Machine-learning estimates, not calculations

* trigonal Li$_{2}$CeN$_{2}$(0001)/tetragonal ZrO$_{2}$(101) stack: estimated r2SCAN+rVV10 work of separation 1.3 J/m²